Crystal & Symmetry & Case & Functional & Remark & Result \\
\hline
TiTa(PO$_{4}$)$_{3}$ & R3c, No. 161 & - & ML-r2SCAN & - & reflectivity below the band gap 0.082 \\
Rb3Ag2Br11 & P21/c & - & ML-r2SCAN with spin–orbit coupling & - & α (VB spin splitting) 0.0000 eV Å \\
indium(III) antimonide & F$\bar{4}$3m, No. 216 & Mg replacing In (MgIn) & ML-DD-RSH-CAM & further charges may be stable & (0/-1) thermodynamic transition level below the conduction band edge 0.36 eV \\
RbTeO$_{2}$(OH) & P$\bar{1}$, No. 2 & - & ML-r2SCAN & - & conduction-band density-of-states effective mass 1.97 mₑ \\